* Mn3MoNbP5 (P2_1/m, #11): ML-r2SCAN+rVV10 E_form -0.7 eV per atom